# Learned estimates of DFT results for possibly hypothetical materials (not simulated directly)

YCaGa2 [P4/mmm]
functional: ML-DFT-r2SCAN
shear modulus: 35.5 GPa

yttrium cadmium nitride Y3Cd2N4 [Pma2]
functional: ML-DFT-r2SCAN
shear modulus: 66 GPa